# Surrogate-model predictions for known or invented materials

Cu3Au(111) on Li2CO3(001) (zabuyelite type) by ML-r2SCAN+rVV10 with HSE06 band edges -> electron barrier 4.20 eV
PbSe in Cmcm, (010) surface by ML-r2SCAN+rVV10 -> ionization energy 4.48 eV
MnZn3C4S12 in R3m, S vacancy by ML-DFT-HSE06 (remark: further charges may be stable) -> transition level above valence band (0/-1) 1.67 eV
ZnS0.4375Te0.5625/ZnSe on Ge(110) by ML-HSE06+SOC (remark: this method failed a lab check) -> hole barrier from the first layer into the second 0.65 eV
amorphous Ti0.55Si0.45O1.66N0.23 by ML-DFT-r2SCAN (remark: a learned potential made the glass) -> formation energy -2.69 eV/atom
K3RuCl6 (potassium ruthenium chloride) in R-3 by ML-r2SCAN+rVV10 -> formation energy -1.71 eV per atom
amorphous Te53Sb27Ge20 by ML-r2SCAN with HSE06's shift (remark: a learned potential made the glass; this method failed a lab check) -> predicted Tauc gap 0.53 eV
β-AlGaO3–β-Al1.5In0.25Ga0.25O3 heterointerface, pseudomorphic on β-In0.5Ga1.5O3(010) by an ML model of a dielectric-dependent hybrid+SOC (remark: this method failed a lab check) -> hole barrier from the first layer into the second 0.22 eV
ScPtN (scandium platinum nitride) in I4/mmm by ML-DFT-HSE06 -> predicted band gap 0.00 eV
Sr2GeO4(001) in Pnma by ML-r2SCAN+rVV10 -> ionization energy 4.72 eV
Li2La3PaV4O18 in P212121 by ML-r2SCAN+D4 -> formation energy -3.19 eV per atom
YOF in R-3m, Zr substitutional on Y, growth conditions most conducive to defect formation by ML-r2SCAN with HSE06 band edges (remark: further charges may be stable) -> formation energy with Fermi level in mid gap -0.88 eV
P-6m2 NbN(10-10) on R-3m Sr3V2O8(0001) by ML-r2SCAN+rVV10 with HSE06 band edges (remark: this method failed a lab check) -> electron barrier 4.20 eV
LaRh2Al2 in I4/mmm, neutral Al vacancy, Al-rich by ML-DFT-r2SCAN -> formation energy 2.75 eV
Ba2LaInS5 (barium lanthanum indium sulfide) in Cmc21 by ML-DFT-HSE06 -> electronic permittivity 5.16
1L-α-In2Se3 (octahedral In down) on a TiN(100) electrode by ML-r2SCAN+rVV10 -> unrelaxed work of separation 1.04 J/m²